Surrogate-model predictions

Compound, Functional, Interfacial work of separation [J m-2]
film of B2 VTc (100) on hexagonal VP (10-10), ML-estimated r2SCAN+rVV10, 3.91
film of cubic YMg (100) on orthorhombic Y4C5 (010), ML-estimated r2SCAN+rVV10, 2.97